According to ML-r²SCAN, a MoSi3 gate electrode on a-HfSiO4 (remark: a learned potential made the glass; this method failed a lab check) has an effective work function of 4.4 eV.

According to ML-r²SCAN, crystalline Nb3ZrN4 on amorphous ZrO2 (remark: a learned potential made the glass; this method failed a lab check) has an effective work function of 3.6 eV.

At the ML-r²SCAN level, a crystalline Cu gate electrode on a-ZrO2, with 4.5 interfacial O atoms per nm² (remark: a learned potential made the glass; this method failed a lab check) shows an effective work function of 5.4 eV.

According to ML-r²SCAN, Re3Ta on amorphous Al2O3 (remark: a learned potential made the glass; this method failed a lab check) has an effective work function of 4.1 eV.

According to ML-r²SCAN, CaTi on amorphous ZrO2 with 7 O/nm² between them (remark: a learned potential made the glass; this method failed a lab check) has an effective work function of 3.5 eV.

According to ML-r²SCAN, Mg3Al on amorphous Al2O3 (remark: a learned potential made the glass; this method failed a lab check) has an effective work function of 3.4 eV.

At the ML-r²SCAN level, a crystalline Sc3Ga gate electrode on a-ZrO2 (remark: a learned potential made the glass; this method failed a lab check) shows an effective work function of 3.5 eV.

At the ML-r²SCAN level, a crystalline Hf3TaC4 gate electrode on a-ZrO2, with 2 interfacial O atoms per nm² (remark: a learned potential made the glass; this method failed a lab check) shows an effective work function of 4.7 eV.

At the ML-r²SCAN level, crystalline Ta3ZrC4 on amorphous HfSiO4 with 4.5 O/nm² between them (remark: a learned potential made the glass; this method failed a lab check) shows an effective work function of 4.1 eV.

According to ML-r²SCAN, an AgOs gate electrode on a-HfO2 (remark: a learned potential made the glass; this method failed a lab check) has an effective work function of 4.0 eV.

At the ML-r²SCAN level, a Cd3Os gate electrode on a-ZrO2, with 7 interfacial O atoms per nm² (remark: a learned potential made the glass; this method failed a lab check) shows an effective work function of 4.8 eV.

According to ML-r²SCAN, a HfPt gate electrode on a-Al2O3 (remark: a learned potential made the glass; this method failed a lab check) has an effective work function of 3.9 eV.

According to ML-r²SCAN, a crystalline Ba3Ti gate electrode on a-Al2O3 (remark: a learned potential made the glass; this method failed a lab check) has an effective work function of 3.2 eV.

According to ML-r²SCAN, a crystalline V3AlN4 gate electrode on a-ZrO2, with 2 interfacial O atoms per nm² (remark: a learned potential made the glass; this method failed a lab check) has an effective work function of 4.2 eV.

According to ML-r²SCAN, crystalline NbTi on amorphous HfSiO4 (remark: a learned potential made the glass; this method failed a lab check) has an effective work function of 4.0 eV.

According to ML-r²SCAN, a Ba3Ir gate electrode on a-Al2O3 (remark: a learned potential made the glass; this method failed a lab check) has an effective work function of 3.2 eV.